Surrogate-model predictions (not calculations):

Compound, Method, Remark, Work of separation W_sep [J/m²]
P4/mmm PdHg(110) on P-3m1 La2O3(0001), ML-r2SCAN+rVV10, this method failed a lab check, 0.80